Properties predicted by machine learning for known or invented materials:

formula  space group  functional  electron band mass [m₀]
Cs4SrZr2NiO8  Pmmm, No. 47  ML-r2SCAN  1.31
Cd3(C4O4)2(OH)2  C2/m, No. 12  ML-r2SCAN+rVV10  2.71
Y10H20CaN2O8S2  P-1, No. 2  ML-r2SCAN+rVV10  1.61
gadolinium scandium tungsten oxide GdScWO6  P321, No. 150  ML-r2SCAN  3.1
actinium zinc tantalum nitride AcZn2TaN4  I-42m, No. 121  ML-r2SCAN  0.40
Ba3W2O6N2  R-3m, No. 166  ML-r2SCAN  1.44
C12H10N4O3  P-1  ML-r2SCAN+rVV10  7.5
magnesium iron scandium sulfide MgFeScS4  Imma, No. 74  ML-r2SCAN  2.05
C23H14N2  R3m, No. 160  ML-r2SCAN+rVV10  4.6
magnesium hafnium fluoride MgHfF6  Fm-3m, No. 225  ML-r2SCAN  1.98
Li2EuIO6  P21/c, No. 14  ML-r2SCAN  17.4
Rb7Mn2I11  Pc  ML-r2SCAN+U+rVV10  1.30
Li8Fe2Co2TeS7  P21/c, No. 14  ML-r2SCAN  6.5
CsRbGeSe3  C2/m, No. 12  ML-r2SCAN+rVV10  1.16
sodium magnesium oxide Na8Mg4O11  P-1, No. 2  ML-r2SCAN+U  0.91
K2Cd(SeO3)2  R-3m, No. 166  ML-r2SCAN  0.73
Cs3CeY2Te6  C2/m  ML-r2SCAN+rVV10  1.56
O9H14N4CaIn4  P-3m1, No. 164  ML-r2SCAN+rVV10  0.40
K6In2Sb4Te3S9  P-1, No. 2  ML-r2SCAN+rVV10  0.72
C19H17N  P21, No. 4  ML-r2SCAN+rVV10  5.5
silver aluminum titanium oxide AgAlTi2O6  Pnma, No. 62  ML-r2SCAN  3.1
BiAs3S6  P21/m, No. 11  ML-r2SCAN+rVV10  0.37
Cs2KRbCd2H8  Cc, No. 9  ML-r2SCAN  0.72
C10H20CaN2O8Te2  P-1, No. 2  ML-r2SCAN+rVV10  5.0
CsK2F3  Immm  ML-r2SCAN  0.50
KLiNpBr4Cl2  P-31c, No. 163  ML-r2SCAN+U+rVV10  35
CdAl2Te2Se2  C2, No. 5  ML-r2SCAN+rVV10  0.233
Ba7Na2La3Pa3S20  Cmm2, No. 35  ML-r2SCAN+rVV10  12.9
Zn3O(VO4)3  P21/m, No. 11  ML-r2SCAN+U  10.7
MgPuCl6  C2/m  ML-r2SCAN+rVV10  13.8
Na2HI  Pmmn, No. 59  ML-r2SCAN+rVV10  0.58
cesium osmium oxide Cs9Os4O21  P1, No. 1  ML-r2SCAN  19.5